Surrogate-model predictions for materials that may not exist

I-42d CdSnP2(100) on P213 RuSi(110) by ML-r²SCAN+rVV10 (remark: this method failed a lab check) -> ideal work of separation (W_sep) 2.09 J/m^2
Pm-3m LaMg(111) on P6/mmm TiB2(0001) by ML-r²SCAN+rVV10 (remark: this method failed a lab check) -> ideal work of separation (W_sep) 4.47 J/m^2
TiW (100) [Fd-3m] [bcc (100)]/LaPt2 (100) [Fd-3m] interface, lattice match 2 by ML-r²SCAN+rVV10 (remark: this method failed a lab check) -> ideal work of separation (W_sep) 3.58 J/m^2
HfZrO4 (001) [P-1] [baddeleyite (001)]/Sn2S3 (001) [Pnma] interface by ML-r²SCAN+rVV10 (remark: this method failed a lab check) -> ideal work of separation (W_sep) 0.51 J/m^2
RuO2 (110) [P42/mnm]/Bi2O2Se (103) [I4/mmm] interface by ML-r²SCAN+rVV10 (remark: this method failed a lab check) -> ideal work of separation (W_sep) 1.12 J/m^2
R-3m AgScO2(01-12) on I-42d CuGaS2(110), fit 2 by ML-r²SCAN+rVV10 (remark: this method failed a lab check) -> ideal work of separation (W_sep) 0.84 J/m^2
F-43m CuCl(110) on P21/c SrBiO3(10-1) by ML-r²SCAN+rVV10 (remark: this method failed a lab check) -> ideal work of separation (W_sep) 1.03 J/m^2
In2Se3 (10-10) [P61]/BaS3 (100) [P-421m] interface by ML-r²SCAN+rVV10 (remark: this method failed a lab check) -> ideal work of separation (W_sep) 0.57 J/m^2